Approximate values from a learned model for possibly hypothetical materials.

[ML-r2SCAN] HoFeCo (Imma), Co and Ho on each other's sites, charge: 0: formation energy of a pair of neighbouring anti-site defects = 2.39 eV
[ML-r2SCAN] NaLuF4 (sodium lutetium tetrafluoride) (P4/nbm): static dielectric constant ε0 = 8.1
[ML-r2SCAN] (201)-oriented Fe1 Ge1 Tm1 surface (Pnma): workfunction = 3.65 eV
[ML-r2SCAN with HSE06 band edges] BaHfF6 (barium hexafluorohafnate) (Cmme), hydrogen interstitial, in the growth that favours it most (remark: further charges may be stable): defect formation enthalpy with the Fermi energy at midgap = 1.09 eV
[ML-r2SCAN] (110)-oriented Ba2 Ir1 Pt1 Si2 surface (Cmc2_1): workfunction = 2.01 eV
[ML-r2SCAN+rVV10] amorphous Te44Pb40La16 oxide (remark: a learned potential made the glass): mass density = 6.66 g/cm3
[ML-HSE06] Ca1 Mg1 O3 (I4/mcm), oxygen self-interstitial (remark: further charges may be stable): (0/+1) thermodynamic transition level above the valence band edge = 0.56 eV
[ML-r2SCAN] Li2 Ni2 Te1 (R-3m): modulus of rigidity (G) = 28.0 GPa
[ML-r2SCAN+rVV10] KMgF3(100) [Pm-3m]/La4Ti3O12(01-12) [R-3] stack (remark: this method failed a lab check): work of interfacial separation = 1.30 J/m^2
[ML-r2SCAN+rVV10] amorphous La0.97Ba0.03O1.485 (remark: a learned potential made the glass): mass density = 6.15 g/cm3
[ML-r2SCAN] (01-12)-oriented Cd2 O1 Se1 surface (R3m): γ_surf = 0.42 J/m^2
[ML-r2SCAN] Cr3 Si1 W2 (R-3m): bulk modulus B0 = 294 GPa
[ML-r2SCAN] (01-12)-oriented C12 Sc6 V7 surface (R-3): workfunction = 3.78 eV
[ML-BEEF-vdW, on RPBE's structures] (001)-oriented Ge3 Ni1 surface (P2_1): ΔE_ads of H* (DFT, BEEF-vdW) = 0.13 eV
[ML-r2SCAN+rVV10 with HSE06 band edges] 1L-MoSe2 in contact with NiAl(110) (remark: this method failed a lab check): Schottky barrier to the conduction band = 0.68 eV
[ML-r2SCAN+rVV10] (113)-oriented Bi2 N1 Nb2 O1 Sr8 surface (P-42m): γ_surf = 0.68 J/m^2
[ML-r2SCAN] amorphous Sc0.42Mg0.33Sr0.18Si0.07O1.28 (remark: a learned potential made the glass): E_form = -3.23 eV/atom
[ML-r2SCAN] Au1 Si3 Sr2 (Fddd), neutral strontium vacancy defect, Sr-rich: ΔEf = 3.60 eV
[ML-r2SCAN+rVV10] (0001)-oriented Co3 Cs1 Ge4 surface (R-3m): γ_surf = 0.27 J/m^2
[an ML model of a learned potential] amorphous Si78Ga22 oxide: mass density = 2.48 g/cm3
[ML-r2SCAN+rVV10 with HSE06 band edges] BaSb2O6(10-11) [P-31m]/SrTiO3(110) [Pm-3m] stack: barrier height for holes going from the film to the substrate = -1.25 eV
[ML-r2SCAN] La3ScMg (C2/m): modulus of rigidity (G) = 17.9 GPa
[ML-r2SCAN+U+rVV10] Gd1 Mo1 O3 (Pnma): mean hole effective mass mh* = 3.5 m₀
[ML-r2SCAN with HSE06 band edges] Rh3Te2 in contact with c-BN(001) (remark: this method failed a lab check): Schottky barrier to the conduction band = 3.61 eV